Estimates from a network trained on simulations for known or invented materials (not first-principles results):

Within ML-r2SCAN+rVV10 shifted to the HSE06 gap, Na₄Pu₂Se₃S₃ (C2/m) is found to have a direct absorption coefficient at 589 nm of 16 per μm.

Within ML-r2SCAN shifted to the HSE06 gap, Rb₂Ir₂US₆ (C2/m) is found to have a direct absorption coefficient at 589 nm of 0 per μm.

RbCaTaO4 (I-4) was studied in ML-r2SCAN shifted to the HSE06 gap, where its direct absorption coefficient at 589 nm equals 0 per μm.

Within ML-r2SCAN shifted to the HSE06 gap, Ba₂SiPt₂SeS₇ (P6₃/mmc) is found to have a direct absorption coefficient at 589 nm of 0 per μm.

SrAuTaS₄ (P2₁/m) was studied in ML-r2SCAN+rVV10 shifted to the HSE06 gap, where its direct absorption coefficient at 589 nm equals 0 per μm.

BiAgMgS₃ (P2₁/m) was studied in ML-r2SCAN shifted to the HSE06 gap, where its direct absorption coefficient at 589 nm equals 0 per μm.

UTl₄GeSe₆ (I222) was studied in ML-r2SCAN shifted to the HSE06 gap + SOC, where its direct absorption coefficient at 589 nm equals 6 per μm.

Within ML-r2SCAN+rVV10 shifted to the HSE06 gap, C20H22Hf2N2O8 (P-1) is found to have a direct absorption coefficient at 589 nm of 0 per μm.

Cs₇GaTe₆ (P2₁3) was studied in ML-r2SCAN shifted to the HSE06 gap, where its direct absorption coefficient at 589 nm equals 0 per μm.

Within ML-r2SCAN shifted to the HSE06 gap, CaBePH (C2/c) is found to have a direct absorption coefficient at 589 nm of 0 per μm.

Within ML-r2SCAN+rVV10 shifted to the HSE06 gap, BiCrS3 (Cmc21) is found to have a direct absorption coefficient at 589 nm of 6 per μm.

Within ML-r2SCAN shifted to the HSE06 gap, AlVO₄ (Pbcn) is found to have a direct absorption coefficient at 589 nm of 0 per μm.